Approximate values from a learned model for materials that may not exist

- Sc20Fe3CoAu16 intermetallic (space group #25): ML-r²SCAN DOS(EF) 0.65 per eV per atom
- rubidium thallium arsenide (Rb2TlAs) (space group #11): ML-r²SCAN+rVV10 shifted to the HSE06 gap predicted blueshift of the absorption onset from the bandgap 0.102 eV
- NiW3(PO4)6 (space group #1): ML-r²SCAN+U Young modulus 96 GPa
- rubidium calcium cadmium arsenide (Rb2CaCdAs2) (space group #115): ML-r²SCAN+SOC spin splitting of the valence band 0.04 meV
- CoAu3Cr2 (space group Cmmm): ML-r²SCAN dip reflectivity R_dip 51.3 %
- MgAlSi4Pt8 (space group #1): ML-r²SCAN abs. cross section per particle volume (small sphere in water, 400–700 nm) 13.7 μm²/μm³
- BaCa12Nd3MgZn3 (space group Pm-3m): ML-r²SCAN atomisation energy per atom 2.32 eV per atom
- Fm-3m SnF3(111) covered by P6_3/mmc MoS2(0001): ML-r²SCAN+rVV10 with HSE06 band edges electron barrier from SnF3 into MoS2 -0.99 eV